Task: estimate the ML-HSE06 result for LaNiIrO6 (space group P312).
Answer: birefringence Δn 0.520